Surrogate-model predictions

* NiSb₂ (101)/NiSi₂ (111): ML-predicted r2SCAN+rVV10 W_sep 1.53 J m-2
* β-W (111)/CrSb (0001): ML-predicted r2SCAN+rVV10 W_sep 4.29 J m-2
* Mg₂SiO₄ (101)/MgGeAs₂ (100): ML-predicted r2SCAN+rVV10 W_sep 1.47 J m-2
* PdGe (011)/PdCu₃ (100): ML-predicted r2SCAN+rVV10 W_sep 2.65 J m-2
* HfB₁₂ (100)/HfN (100): ML-predicted r2SCAN+rVV10 W_sep 3.02 J m-2
* CuMnAs (100)/BaF₂ (111): ML-predicted r2SCAN+rVV10 (remark: this method failed a lab check: work of separation) W_sep 0.77 J m-2
* Ir₄Si₅ (001)/KMgH₃ (110): ML-predicted r2SCAN+rVV10 (remark: this method failed a lab check: work of separation) W_sep 1.51 J m-2
* V₃Sb (100)/FeAl₆ (111): ML-predicted r2SCAN+rVV10 W_sep 3.32 J m-2